We used a machine-learned model to estimate what the named method would give for every value below; these are not calculations or measurements. Some random noise has been added.

Applied to the interface between W(110) and Nb2O5(111) (B-type pentoxide structure) containing C at an areal density of 9.9 nm^-2 (remark: not checked against measurements), estimated r2SCAN gives the relaxed work of separation (impurity left on the energetically preferred surface) as about 0.5 J/m².
Checked the estimated r2SCAN segregation energy (energy change on moving the dopant from inside the semiconductor to its most stable interface site) for an extra Na atom between lattice sites sitting between the amorphous ErLaO3 film and the Si(001) surface (remark: an idealized interface; a learned potential made the glass) and got about -3.3 eV.
Q: What is the estimated r2SCAN+rVV10 relaxed work of adhesion for Nb(110) on scheelite-type LiYF4(101) with Zr at 1 monolayer coverage trapped beneath the film (remark: this method failed a lab check: a work of adhesion's change between two substrates)? A: 1.1 J/m2.
If you need the interface segregation energy for the Mn_i defect at the buried interface of NiP-covered Si(110) (remark: an idealized interface), estimated r2SCAN gives -1.9 eV.
